Surrogate-model predictions for materials that may not exist:

Formula  Symmetry  Case  Theory  Defect formation enthalpy ΔH_f [eV]
BaCu4O5  I4/mmm  neutral O vacancy, O-rich  ML-r2SCAN  2.12
Au2WSi2  P4/mbm  neutral gold vacancy defect (VAu), Au-rich conditions  ML-r2SCAN  0.30